Machine-learning estimates, not calculations

- monoclinic HfO2, single N interstitial next to the Ca_Hf substitutional defect: ML-estimated HSE06 (remark: shallow levels aren't counted) +1/0 transition level relative to the CBM (downward) 4.08 eV
- cubic In2O3, S on O's site next to Ti on In's site: ML-HSE06 (remark: shallow levels aren't counted) energy of the +7/+5 transition below the conduction band bottom 2.07 eV
- HfZrO4 (space group Pc), 1NN complex of K at a site normally held by Hf with Li occupying one Zr site, an ordered alloy: ML-estimated HSE06 (remark: shallow levels aren't counted) distance of the -2/-4 level below the conduction band 3.51 eV
- α-quartz SiO2, Ca on Si's site next to N on O's site: surrogate HSE06 (remark: shallow levels aren't counted) distance of the -1/-2 level below the conduction band 2.92 eV
- diamond, N_C-Ni_i complex: surrogate HSE06 (remark: shallow levels aren't counted) charge transition level (-1/-2) below the conduction band minimum 0.02 eV
- zinc-blende GaAs, nearest-neighbor pair of a Se_As substitution and a niobium atom occupying a gallium site: ML-estimated HSE06 (remark: shallow levels aren't counted) distance of the +2/+1 level below the conduction band 1.19 eV
- β-Ga2O3, Sc_Ga-O_i complex: ML-estimated HSE06 (remark: shallow levels aren't counted) transition level below conduction band (0/-2) 1.14 eV
- sphalerite-type CdTe, Mn_i defect paired with the In-on-Cd substitution at nearest-neighbour distance: estimated HSE06 (remark: shallow levels aren't counted) E_C − ε(+1/0) 0.05 eV
- alpha-GaN, Ni on Ga's site next to P on Ga's site: ML-estimated HSE06 (remark: shallow levels aren't counted) energy of the +2/+1 transition below the conduction band bottom 3.12 eV
- wurtzite BeO (space group P63mc), nearest-neighbor pair of Ti substituting for Be and F in place of one O atom: surrogate HSE06 (remark: shallow levels aren't counted) +2/+1 transition level relative to the CBM (downward) 5.39 eV
- orthorhombic Si2N2O, 1NN complex of La occupying one Si site with substitutional In on the Si site: ML-predicted HSE06 (remark: shallow levels aren't counted) 0/-1 thermodynamic level below the CBM 5.1 eV
- molybdenite (MoS2) (space group P63/mmc), one O atom in an interstitial position immediately neighbouring the S_i defect: ML-estimated HSE06 (remark: shallow levels aren't counted) transition level below conduction band (+1/0) 1.15 eV
- crystalline InGaZnO4, with Ga and Zn ordered in rows, nearest-neighbor pair of a rhenium atom occupying a gallium site and a Mg_In substitution: ML-HSE06 (remark: shallow levels aren't counted) distance of the +3/+2 level below the conduction band 1.45 eV
- theta-Al2O3, Ge_Al substitutional defect with the Mg_Al substitutional defect as its nearest neighbour: ML-estimated HSE06 (remark: shallow levels aren't counted) depth of the 0/-2 level below the CBM 0.9 eV
- h-BN (space group P63/mmc), N substituting for B beside Li in place of one B atom: surrogate HSE06 (remark: shallow levels aren't counted) E_C − ε(+2/+1) 5.33 eV
- zinc-blende ZnS (space group F-43m), complex of a Zn vacancy and a S atom at an interstitial site: surrogate HSE06 (remark: shallow levels aren't counted) transition level below conduction band (+1/0) 2.8 eV
- alpha-quartz GeO2, nearest-neighbor pair of Sc substituting for Ge and N on the O site: surrogate HSE06 (remark: shallow levels aren't counted) E_C − ε(+1/0) 3.27 eV
- 4H-SiC (space group P6₃mc), defect pair of a vanadium dopant on a Si site and a Ru dopant on a C site: ML-HSE06 hybrid DFT (remark: shallow levels aren't counted) (4+/3+) transition level below the conduction band 3.11 eV
- bulk 2H-WS2, Al_W-Ti_W pair: estimated HSE06 (remark: shallow levels aren't counted) ε(-1/-2) measured down from the conduction band edge 1.02 eV